Machine-learning estimates, not calculations

I4/mmm SrGa4(103) on P63/mmc C(0001)
functional: surrogate r²SCAN+rVV10
work of separation: 0.29 J/m²

Im-3m Mo(100) on Fm-3m Cs2ZrCl6(100)
functional: surrogate r²SCAN+rVV10
remark: this method failed a lab check: work of separation
work of separation: 0.38 J/m²

InVO4 (010) [Cmcm] deposited on BaPdS2 (010) [Cmcm]
functional: surrogate r²SCAN+rVV10
work of separation: 1.1 J/m²

GaP (110) [F-43m] deposited on CaSnO3 (100) [Pnma]
functional: surrogate r²SCAN+rVV10
work of separation: 1.51 J/m²

LaRu2 (110) [Fd-3m] deposited on WC (11-20) [P-6m2]
functional: surrogate r²SCAN+rVV10
work of separation: 4.59 J/m²

Ti2GaN (0001) [P6_3/mmc] deposited on CdS (0001)B [P6_3mc]
functional: surrogate r²SCAN+rVV10
remark: this method failed a lab check: work of separation
work of separation: 3.78 J/m²

Ru (10-11) [P6_3/mmc] deposited on CuInS2 (103) [I-42d]
functional: surrogate r²SCAN+rVV10
remark: this method failed a lab check: work of separation
work of separation: 3.09 J/m²

LiPb (01-12) [R-3m] deposited on Ga4GeO8 (001) [C2/m]
functional: surrogate r²SCAN+rVV10
remark: this method failed a lab check: work of separation
work of separation: 1.51 J/m²

Mo-terminated A15-type Mo3Si (110)/Ru (0001) interface
functional: surrogate r²SCAN+rVV10
remark: this method has passed no lab check, and failed one on pairs that react
work of separation: 5.22 J/m²

P42/mnm SnO2(110) on Cmce Ba5Sb4(100)
functional: surrogate r²SCAN+rVV10
work of separation: 1.83 J/m²

V3B2 (201) [P4/mbm] deposited on Mo2B (001) [I4/mcm]
functional: surrogate r²SCAN+rVV10
work of separation: 5.62 J/m²

VRh3 (110) [Pm-3m] deposited on NbN (10-11) [P-6m2]
functional: surrogate r²SCAN+rVV10
work of separation: 4.87 J/m²

Fd-3m LuIr2(110) on P-31m BaSb2O6(10-11)
functional: surrogate r²SCAN+rVV10
remark: this method failed a lab check: work of separation
work of separation: 2.53 J/m²

Nb3Te (110) [Pm-3n] deposited on CsAuCl3 (112) [I4/mmm]
functional: surrogate r²SCAN+rVV10
remark: this method failed a lab check: work of separation
work of separation: 2.61 J/m²

LiZn (110) [Fd-3m] deposited on Ti5Te4 (100) [I4/m]
functional: surrogate r²SCAN+rVV10
work of separation: 0.81 J/m²

Bi2Ir2O7 (110) [Fd-3m] deposited on Nb3Ge (110) [Pm-3n]
functional: surrogate r²SCAN+rVV10
work of separation: 5.12 J/m²

Pnma PtSi(100) on Pm-3m SrTl(100)
functional: surrogate r²SCAN+rVV10
work of separation: 2.39 J/m²

HgCdTe2 (100) [P-4m2] [zincblende (110)] deposited on Mg2Ge (110) [Fm-3m]
functional: surrogate r²SCAN+rVV10
work of separation: 1.33 J/m²

Pd3S (001) [Cmcm] deposited on Au (110) [Fm-3m]
functional: surrogate r²SCAN+rVV10
work of separation: 2.66 J/m²

Nb3Te (110) [Pm-3n] deposited on CuCl (110) [F-43m]
functional: surrogate r²SCAN+rVV10
remark: this method failed a lab check: work of separation
work of separation: 2.6 J/m²

aluminium diboride-type YB2 (10−11)/In (101) interface
functional: surrogate r²SCAN+rVV10
remark: this method has passed no lab check, and failed one on pairs that react
work of separation: 1.87 J/m²

Al (110) [Fm-3m] deposited on LaLuO3 (100) [Pnma]
functional: surrogate r²SCAN+rVV10
remark: this method failed a lab check: work of separation
work of separation: 1.67 J/m²

Ag2ZnSnS4 (001) [I-42m] deposited on NaScO2 (0001) [R-3m]
functional: surrogate r²SCAN+rVV10
work of separation: 1.21 J/m²

PtSb (10-10) [P6_3/mmc] deposited on AlF3 (11-20) [R-3c]
functional: surrogate r²SCAN+rVV10
remark: this method failed a lab check: work of separation
work of separation: 0.31 J/m²

Fm-3m PtIn2(110) on Cmcm Pd3S(001)
functional: surrogate r²SCAN+rVV10
work of separation: 2.44 J/m²

CoGe (001) [C2/m] deposited on YMg (110) [Pm-3m]
functional: surrogate r²SCAN+rVV10
work of separation: 3.28 J/m²

Pnma Nb2C(011) on I4/mmm NbGa3(001)
functional: surrogate r²SCAN+rVV10
work of separation: 2.98 J/m²

RuTe2 (100) [Pa-3] deposited on YF3 (010) [Pnma]
functional: surrogate r²SCAN+rVV10
work of separation: 0.25 J/m²

KF (100) [Fm-3m] deposited on ZnAs (100) [Pbca]
functional: surrogate r²SCAN+rVV10
work of separation: 0.23 J/m²

FeSe2 (010) [Pnnm] deposited on Sb2TeSe2 (0001) [R3m]
functional: surrogate r²SCAN+rVV10
work of separation: 0.34 J/m²

scheelite-type SrMoO4 (001)/Na (110) interface
functional: surrogate r²SCAN+rVV10
remark: this method failed a lab check: a work of adhesion's change between two substrates
work of separation: 0.51 J/m²

Co2MnSi (111) [Fm-3m] deposited on BAs (111)B [F-43m]
functional: surrogate r²SCAN+rVV10
remark: this method failed a lab check: work of separation
work of separation: 3.21 J/m²